# Estimates from a network trained on simulations for possibly hypothetical materials (not first-principles results)

1. MnCo2B2 (21-30) [No. 147]: ML-r²SCAN work function Φ 4.54 eV
2. Mg8AlGa10Si [P4/m]: ML-r²SCAN unscreened plasma frequency 7.64 eV
3. MgBe2Se3 [No. 36], temperature: 300: ML-r2SCAN+rVV10 κ_L (avg., isotopically pure, 300 K, r2SCAN-BTE) 23.5 W m⁻¹ K⁻¹
4. CsSmS2 [No. 166]: ML-r2SCAN and r2SCAN+rVV10 total (electronic + ionic) dielectric constant 12.2
5. SnGe3Se4 [Pm], Ge migration by the interstitial mechanism, charge: 1, path: the easiest: ML-r2SCAN+rVV10 on a learned potential's paths barrier height for migration 0.37 eV
6. Sc2Ir3Al [R-3m]: ML-r2SCAN, quasi-harmonic to first order r2SCAN-calculated average linear thermal expansivity at T = 300 K 8.2 ×10⁻⁶ K⁻¹
7. P63mc CdBr2(0001) [4H polytype] on R-3m NaScO2(10-14): ML-r2SCAN+rVV10 (remark: this method failed a lab check) interface separation energy 0.26 J/m^2
8. film of rhombohedral NaYS2 (0001) on orthorhombic SrY2O4 (001): ML-r2SCAN+rVV10 with HSE06 band edges valence band offset of NaYS2 with respect to SrY2O4 1.26 eV
9. Y3ScMg12 [No. 123]: ML-r²SCAN formation energy -0.06 eV atom⁻¹
10. LaY2Al3 [No. 123]: ML-r2SCAN+rVV10 predicted E_gap 0.00 eV
11. orthorhombic BiInO3 (100)/cubic ZrRh3 (100) junction: ML-r2SCAN+rVV10 (remark: this method failed a lab check) interface separation energy 3.05 J/m^2
12. NaSrBaF5 [P212121]: ML-r²SCAN formation energy -3.77 eV atom⁻¹
13. β-Al0.5In0.25Ga1.25O3/β-AlIn0.25Ga0.75O3 heterojunction grown on β-Al1.25Ga0.75O3(010): an ML model of a dielectric-dependent hybrid + SOC (remark: this method failed a lab check) conduction band offset of β-AlIn0.25Ga0.75O3 with respect to β-Al0.5In0.25Ga1.25O3 0.42 eV
14. Lu6Ta2C7 (210) [No. 212]: ML-r²SCAN work function Φ 3.19 eV
15. crystalline AgNi on amorphous ZrO2 with 4.5 O/nm² between them: ML-r²SCAN (remark: a learned potential made the glass; this method failed a lab check) metal gate effective work function 5.20 eV
16. Y2FeRuO6 [No. 14]: ML-r2SCAN+U formation energy -2.67 eV atom⁻¹